Estimates, from a fitted model

# ML-estimated band gap [electron-volts]; ML-estimated melting temperature [K]; ML-estimated ε_0
FeSrSe3O8, 2.65, 980, 11
In0.75Al0.25CrO3 (space group Pnma), 2.82, 2100, 23
KY0.75In0.25Te2O6, 3.80, 1200, 11
CoVNbO5.85N0.1, 1.83, 1400, 17
Mg3Sb1.63Bi0.37, 0.43, 1200, 28
Au0.7N0.3, 1.19, 910, 10
SrAl1.92Fe0.08B2O7, 4.78, 1800, 5.7
RbSmCO4, 5.85, 1500, 11
Rb2Sn3(BiS5)2, 1.73, 970, 23
SrMg2GaN3, 2.66, 1600, 14
Bi14O20(SeO4), 3.07, 1100, 35
Sr1.94Ba0.06ScSbO6, 3.76, 2400, 19
Hg0.57Cd0.43Te, 0.37, 1000, 16
IF3, 3.13, 350, 5.3
CdGa4Sb4Se, 0.80, 1000, 15
Tl6SeBr4, 1.94, 690, 28
CaIr0.95Re0.05O3, 0.35, 1700, 16
CaI3Rb, 4.98, 850, 7.1
Mg2Fe2SiGeP6, 0.76, 1300, 20
LiHo0.75Sm0.25Se2, 2.60, 1700, 16
Hg2.97Cd0.03S2Cl2, 2.74, 710, 15
RbPbI2.58Br0.42, 2.02, 720, 18
La2SSe2 (space group No. 63), 2.21, 1900, 18
CsSnI2Cl, 1.55, 720, 26
Rb2NaBr3, 6.74, 860, 5.5
Ca1.6Ba2.4PdO6, 2.09, 2000, 15
Ba2As3HO9, 4.79, 1100, 9
Si0.15Ge2.85N4, 3.38, 1700, 10
LiHgAsO4, 3.40, 1000, 10
Zr0.82Ti0.18S3, 1.68, 1400, 11
K2SrGeS4, 3.76, 1300, 9
EuIn2Sb0.7As1.3, 0.04, 1200, 19